Estimates for ideal, clean interfaces

formula  theory  remark  result
V$_2$O$_5$(001)–Al$_3$Sc(111) interface  surrogate r2SCAN+rVV10  this method failed a lab check: a work of adhesion's change between two substrates  work of separation (WoS) 2.67 J/m2
LaSn$_3$(100) [Pm-3m]/MgWO$_4$(010) [P2/c] interface  surrogate r2SCAN+rVV10  this method failed a lab check: work of separation  work of interfacial separation 1.1 J/m2